Estimates, from a fitted model

# ML-estimated energy gap [eV]; ML-estimated highest optical phonon frequency [cm-1]; ML-estimated thermal conductivity [W/m·K]; ML-estimated melting temperature T_m [kelvin]
LaO6RbTe2 is 3.7 758 1.15 1226
Cd0.04In0.96Te0.01As0.99 is 0.51 219 10.0 1134
Cs1.85Rb0.15NaVCl6 is 2.6 330 0.82 878
HgK2SiTe4 is 1.4 354 0.54 926
GaAs0.83P0.17 is 1.6 350 12.0 1416
CaYO3 (P63cm) is 4.8 643 5.6 2233
HoKS4Sn (P21, no. 4) is 2.5 362 1.27 1239
B2Cs2GeO6 is 5.3 1279 2.04 1129